{"formula": "amorphous Mg51Al31Mo12Zr6 oxynitride with 42% N", "xc": "ML-r²SCAN+rVV10", "remark": "a learned potential made the glass", "Young's modulus [GPa]": 139}
{"formula": "La2 Sb1 Sn1", "sg": "Cmcm", "xc": "ML-r²SCAN+rVV10", "free-carrier plasma frequency [eV]": 2.14}
{"formula": "a-HfSiO4 with a La3Ru overlayer", "xc": "ML-r2SCAN meta-GGA", "remark": "a learned potential made the glass", "W_sep (unrelaxed) [J/m^2]": 2.47}
{"formula": "C1 Rh3 Zr1", "sg": "Pm-3m", "xc": "ML-r2SCAN meta-GGA", "free-carrier plasma frequency [eV]": 3.69}
{"formula": "Mo2SiO8", "sg": "P41", "case": "(110) surface", "xc": "ML-RPBE", "energy of hydrogen adsorption with the revised Perdew–Burke–Ernzerhof (RPBE) functional [eV]": -0.83}
{"formula": "Co2 Cr1 Hf10 In6 N9", "sg": "P2_1/m", "xc": "ML-r2SCAN meta-GGA", "compression modulus [GPa]": 148}
{"formula": "C1 Si1", "sg": "F-43m", "case": "P_Si defect", "xc": "ML-r²SCAN with HSE06 band edges", "remark": "further charges may be stable", "(0/+) thermodynamic transition level above the valence band edge [eV]": 2.20}
{"formula": "Ba2 F1 Hf1 O4 Rb1", "sg": "I4/mcm", "xc": "ML-r2SCAN meta-GGA", "optical dielectric constant": 3.23}
{"formula": "P1 Sc1 Se6 Ti1", "sg": "C2/m", "case": "T/K = 300", "xc": "ML-r²SCAN+rVV10", "isotope-pure lattice thermal conductivity (LTC) [W/m·K]": 2.02}
{"formula": "Be3 C3 La7 Sb3 Si3 Y1", "sg": "P4mm", "xc": "ML-r2SCAN meta-GGA", "free-carrier plasma frequency [eV]": 2.20}
{"formula": "Ru", "sg": "Fm-3m", "case": "dilute Ga solute", "xc": "ML-r2SCAN meta-GGA", "dissolution energy from the elemental solute [eV]": -0.33}
{"formula": "melt-quenched amorphous Si0.72Ta0.18Al0.1O1.041N0.666", "xc": "ML-HSE06 hybrid DFT", "remark": "a learned potential made the glass", "estimated electronic band gap taking tail states into account [eV]": 3.40}
{"formula": "MgWO4(110)/orthorhombic CsPbBr3(010) heterojunction", "xc": "ML-r²SCAN+rVV10 with HSE06 band edges", "valence band offset (MgWO4 relative to CsPbBr3) [eV]": -3.15}
{"formula": "Al(111) on TiSi-ended Ti5Si3(0001) (Mn5Si3 structure)", "xc": "ML-r²SCAN+rVV10", "remark": "this method failed a lab check", "work of separation [J/m^2]": 2.54}
{"formula": "Cu2 Ho2 In1 Ni2 Sn1", "sg": "C2/m", "xc": "ML-r2SCAN meta-GGA", "formation enthalpy [eV/atom]": -0.45}
{"formula": "Ba0.5Ca0.5Zr0.5Hf0.5O3–Bi0.5La0.5InO3 heterointerface, (001) orientation, at the in-plane lattice constant of PrScO3", "xc": "an ML model of a dielectric-dependent hybrid+SOC", "remark": "this method failed a lab check", "valence band offset (Ba0.5Ca0.5Zr0.5Hf0.5O3 relative to La0.5Bi0.5InO3) [eV]": -1.26}